Calculated results with some random noise added

| Compound | Symmetry | Case | Theory | Remark | E_c − ε(4+/3+) [eV] |
|---|---|---|---|---|---|
| hafnia | Pca2_1 | pair made of a nitrogen atom occupying an oxygen lattice site and a scandium atom occupying a hafnium lattice site | approximate hybrid DFT (HSE06) | the host may rearrange around N_O–Sc_Hf(+4); N_O–Sc_Hf(+4) may not be converged | 5.46 |